a Bi (0001)/LiTaO3 (10−10) stack was studied in ML-r2SCAN+rVV10 with HSE06 band edges, where its n-SBH equals 1.58 eV.
a Zn (0001)/Ta3N5 (110) stack was studied in ML-r2SCAN+rVV10 with HSE06 band edges, where its n-SBH equals 0.27 eV.
Within ML-r2SCAN+rVV10 with HSE06 band edges, a Ga (010)/YOF (0001) stack is found to have an n-SBH of 3.15 eV.
Within ML-r2SCAN+rVV10 with HSE06 band edges, a Pt (001)/PbF2 (111) stack is found to have an n-SBH of 3.21 eV.
Within ML-r2SCAN+rVV10 with HSE06 band edges, a V (110)/SnO2 (100) stack is found to have an n-SBH of -0.48 eV.
a Hf (0001)/diamond-type C (110) stack was studied in ML-r2SCAN+rVV10 with HSE06 band edges, where its n-SBH equals 4.17 eV.
a Tl (0001)/KCl (001) stack was studied in ML-r2SCAN+rVV10 with HSE06 band edges, where its n-SBH equals 2.54 eV.
a Sn (100)/ZrSiO4 (100) stack was studied in ML-r2SCAN+rVV10 with HSE06 band edges, where its n-SBH equals 1.87 eV.
Au(111) on LaInO3(001) (orthorhombic perovskite structure) was studied in ML-r2SCAN+rVV10 with HSE06 band edges, where its n-SBH equals 2.22 eV.
an AgMg (110)/tetragonal zirconia-type ZrO2 (001) stack was studied in ML-r2SCAN+rVV10 with HSE06 band edges, where its n-SBH equals 0.82 eV.
Within ML-r2SCAN+rVV10 with HSE06 band edges, a Sr (001)/Ta2O5 (111) stack is found to have an n-SBH of 0.40 eV.
an Ir (001)/ZnF2 (100) stack was studied in ML-r2SCAN+rVV10 with HSE06 band edges, where its n-SBH equals 2.39 eV.